crystal & symmetry & case & theory & remark & result \\
\hline
Na3Ru11 & Immm & - & ML-DFT-r2SCAN & - & incompressibility 97 GPa \\
ScGa7P8 & P3m1 & - & ML-DFT-HSE06 & - & predicted energy gap 2.05 eV \\
Co–Ni–B glass (46 at.% Co, 16 at.% Ni and 38 at.% B) & - & - & ML-DFT-r2SCAN & a learned potential made the glass & per-atom formation energy -0.05 eV per atom \\
Ba8Au3Zn & R-3m & - & ML-r²SCAN+rVV10 & - & shear modulus G 5.8 GPa \\
La(SO4)Cl & P2_1/c & - & ML-DFT-r2SCAN & without LO-TO splitting & highest-frequency Γ mode without LO–TO splitting 1228 cm-1 \\
Ta2VRh5 & Pbam & - & ML-DFT-r2SCAN & - & predicted energy gap 0.00 eV \\
ZnNb2Sn & F-43m & - & ML-DFT-r2SCAN & - & predicted energy gap 0.00 eV \\
ZrTiSe4 bilayer & - & - & ML-r²SCAN+rVV10 & this method failed a lab check & work of adhesion (W_ad) 0.310 J/m2 \\
Li2YSbS4 & Imma & (101) facet & ML-RPBE & - & RPBE ΔE_ads(*N) 1.91 eV \\
Th2U2N7 & Fd-3m & (331) surface & ML-DFT-r2SCAN & - & specific surface energy 1.29 J/m2 \\
Lu6Hf8V4Ga9C9 & C2/m & - & ML-DFT-r2SCAN & - & predicted energy gap 0.00 eV \\
K(110) on a polar orthorhombic hafnia-structured ZrO2(100) substrate & - & - & ML-r²SCAN+rVV10 & this method failed a lab check & separation work 0.61 J/m2 \\
In0.4375Ga0.5625As/In0.375Al0.5Ga0.125P0.9375Sb0.0625 on GaAs(110) & - & - & ML-HSE06 + SOC & this method failed a lab check & VBM of In0.4375Ga0.5625As relative to In0.375Al0.5Ga0.125P0.9375Sb0.0625 0.70 eV \\
In0.3125Ga0.6875P0.5625Sb0.4375/In0.4375Ga0.5625As on GaAs(001) & - & - & ML-HSE06 + SOC & this method failed a lab check & CBM of In0.4375Ga0.5625As relative to In0.3125Ga0.6875P0.5625Sb0.4375 -0.54 eV \\
amorphous Sb–Te–Se (24 at.% Sb, 15 at.% Te and 61 at.% Se) & - & - & ML-r²SCAN+rVV10 & a learned potential made the glass & per-atom formation energy -0.06 eV per atom \\
amorphous Al0.52Zr0.39Ta0.09Ox & - & - & ML-DFT-r2SCAN & a learned potential made the glass & ε(0) 15.4 \\
BaRhBiGe & P4/mmm & - & ML-r²SCAN+rVV10 & - & predicted energy gap 0.00 eV \\
Zn2Fe4Ni3Pd3 & Imm2 & (010) facet & ML-DFT-r2SCAN & - & WF 4.58 eV \\
CuTlSiS4 & I-4 & (100) surface & an ML model of the study of adsorption in HSE06 (starting from r²SCAN+rVV10's structures) & - & H adsorption energy (HSE06) 0.25 eV \\
C6H4N10S2Zn & P-1 & - & ML-DFT-HSE06 & - & predicted energy gap 3.67 eV \\
benitoite-type KMgP3O9 & - & F_O center, in the growth that favours it most & ML-r²SCAN with HSE06 band edges & further charges may be stable & formation energy with the Fermi level at midgap 1.26 eV \\
C6H16Br6HfN2S2 & P21/c & - & ML-DFT-HSE06 & - & predicted energy gap 4.28 eV \\
Cs3K4TlCd3Ge3 & Amm2 & - & ML-DFT-HSE06 & - & predicted energy gap 0.40 eV \\
Si–a-Sr0.9Si0.1O1.55 interface & - & - & ML-r²SCAN with hybrid band edges & a learned potential made the glass; this method failed a lab check & CBM of Sr0.9Si0.1O1.55 relative to Si 1.30 eV \\